According to ML-r²SCAN, β-K2SO4(001) surface has a valence band maximum below the vacuum level of 5.34 eV.
According to ML-r²SCAN, Sr6ZrO8 (space group Fm-3m) (at T = 300 K) has an isotopically pure κph of 4.7 W/(m·K).
At the ML-r²SCAN level, TaMnOs3Pt14W (space group P4/mmm) shows a rigidity modulus of 115 GPa.
At the ML-BEEF-vdW, on RPBE's structures level, LiCa2Ge2(131) surface (space group C2/m) shows an adsorption energy ΔE_ads of OH calculated with the BEEF-vdW functional of -1.87 eV.